| Crystal | Space group | Theory | Energy of formation [eV/atom] |
|---|---|---|---|
| Ca4Ir7Si6 | Im-3m, No. 229 | ML-r²SCAN | -0.81 |
| Mn15Co4Ga | P4/mmm, No. 123 | ML-r²SCAN | -0.08 |